## ScTa$_{4}$Te$_{12}$Pd$_{5}$ (P$\bar{6}$), (11$\bar{2}$1) surface plane
ML-r2SCAN results
surface energy: 0.48 J/m^2

## Ir$_{4}$Ga$_{5}$P (Pna2$_{1}$), (110) surface plane
ML-r2SCAN results
surface energy: 1.48 J/m^2

## Bi$_{2}$O$_{2}$(SO$_{4}$) (C2/c), (101) surface plane
ML-r2SCAN results
surface energy: 0.46 J/m^2

## ordered Ba$_{0.5}$Sr$_{0.5}$TcO$_{3}$ (Fm$\bar{3}$m), (221) surface plane
ML-r2SCAN results
surface energy: 1.54 J/m^2

## Ti14Nb8Al7C8 (Pmmm), (001) surface
ML-r2SCAN results
surface energy: 2.15 J/m^2

## BaSc$_{2}$Se$_{4}$ (Cmcm), (001) surface plane
ML-r2SCAN results
surface energy: 0.56 J/m^2

## KCa$_{4}$LaSe$_{6}$ (I4$_{1}$/amd), (103) surface plane
ML-r²SCAN+rVV10 results
surface energy: 0.59 J/m^2

## Hf$_{2}$Ti$_{3}$Si$_{3}$ (P6$_{3}$/mcm), (10$\bar{1}$2) surface plane
ML-r2SCAN results
surface energy: 2.17 J/m^2